Estimated by a model fitted to DFT

Zr(0001) [P6<sub>3</sub>/mmc] grown on SrPd<sub>2</sub>(100) [Fd-3m] | estimated r²SCAN+rVV10 | interfacial work of separation 3.16 J/m2
R-3m Y2C(0001) on Fm-3m CoSi2(110) | estimated r²SCAN+rVV10 | interfacial work of separation 3.18 J/m2
Sb(0001) [R-3m] grown on CoSi(100) [P2<sub>1</sub>3] | estimated r²SCAN+rVV10 | interfacial work of separation 1.19 J/m2
TiSb<sub>2</sub>(101) [I4/mcm] grown on Cr<sub>3</sub>C<sub>2</sub>(001) [Pnma] | estimated r²SCAN+rVV10 | interfacial work of separation 3.18 J/m2
tetragonal Cu2ZnGeS4(110)/monoclinic ZrSe3(001) interface | estimated r²SCAN+rVV10 | interfacial work of separation 0.3 J/m2
Mo<sub>2</sub>C(010) [Pbcn] grown on TiH<sub>2</sub>(101) [I4/mmm] | estimated r²SCAN+rVV10 | interfacial work of separation 3.39 J/m2
Ba<sub>3</sub>SnO(110) [Pm-3m] grown on HoMg(100) [Pm-3m] | estimated r²SCAN+rVV10 | interfacial work of separation 1 J/m2
Fm-3m Ag(110) on P63/mmc YCuO2(11-22) | estimated r²SCAN+rVV10 (remark: this method failed a lab check: work of separation) | interfacial work of separation 1.02 J/m2
HoRh(100) [Pm-3m] grown on NiB(111) [Cmcm] | estimated r²SCAN+rVV10 | interfacial work of separation 3.94 J/m2
Zr<sub>3</sub>Al<sub>3</sub>C<sub>5</sub>(0001) [P6<sub>3</sub>/mmc] grown on NiGe(001) [Pnma] | estimated r²SCAN+rVV10 | interfacial work of separation 2.42 J/m2
TbZn(110) [Pm-3m] grown on KErS<sub>2</sub>(10-14) [R-3m] | estimated r²SCAN+rVV10 (remark: this method failed a lab check: work of separation) | interfacial work of separation 1.27 J/m2
GaAs(110) [F-43m] grown on SrTiN<sub>2</sub>(001) [P4/nmm] | estimated r²SCAN+rVV10 | interfacial work of separation 0.71 J/m2
film of W(110) on MgTiO<sub>3</sub>(10−14) | estimated r²SCAN+rVV10 (remark: this method failed a lab check: a work of adhesion's change between two substrates) | interfacial work of separation 1.56 J/m2
Nb<sub>3</sub>Te<sub>4</sub>(10-10) [P6<sub>3</sub>/m] grown on ZrO<sub>2</sub>(111) [Fm-3m] | estimated r²SCAN+rVV10 (remark: this method failed a lab check: work of separation) | interfacial work of separation 1.12 J/m2
Cu<sub>2</sub>ZnSiS<sub>4</sub>(010) [Pmn2<sub>1</sub>] grown on CuAlO<sub>2</sub>(01-12) [R-3m] | estimated r²SCAN+rVV10 | interfacial work of separation 0.69 J/m2
Zr<sub>2</sub>Si(101) [I4/mcm] grown on Sr<sub>2</sub>ZnN<sub>2</sub>(110) [I4/mmm] | estimated r²SCAN+rVV10 (remark: this method failed a lab check: work of separation) | interfacial work of separation 1.81 J/m2
V<sub>3</sub>Si(110) [Pm-3n] grown on AgScO<sub>2</sub>(01-12) [R-3m] | estimated r²SCAN+rVV10 (remark: this method failed a lab check: work of separation) | interfacial work of separation 3.01 J/m2
CdAs<sub>2</sub>O<sub>6</sub>(10-10) [P-31m] grown on Rb<sub>2</sub>Se(110) [Fm-3m] | estimated r²SCAN+rVV10 | interfacial work of separation 0.89 J/m2
Mo<sub>2</sub>B(001) [I4/mcm] grown on PaIr<sub>3</sub>(100) [Pm-3m] | estimated r²SCAN+rVV10 | interfacial work of separation 6.3 J/m2
film of Au(001) on K-terminated KMgF<sub>3</sub>(001) | estimated r²SCAN+rVV10 (remark: this method failed a lab check: a work of adhesion's change between two substrates) | interfacial work of separation 0.37 J/m2
film of Ru(0001) on Si-terminated V<sub>3</sub>Si(111) | estimated r²SCAN+rVV10 (remark: this method has passed no lab check, and failed one on pairs that react) | interfacial work of separation 4.83 J/m2
Ir<sub>2</sub>Si(001) [Pnma] grown on CuAlSe<sub>2</sub>(110) [I-42d] | estimated r²SCAN+rVV10 (remark: this method failed a lab check: work of separation) | interfacial work of separation 1.98 J/m2
ZrRu(111) [Pm-3m] grown on SnSe<sub>2</sub>(0001) [P-3m1] | estimated r²SCAN+rVV10 (remark: this method failed a lab check: work of separation) | interfacial work of separation 3.14 J/m2
AgGaTe<sub>2</sub>(110) [I-42d] grown on RbHoSe<sub>2</sub>(10-14) [R-3m] | estimated r²SCAN+rVV10 | interfacial work of separation 0.42 J/m2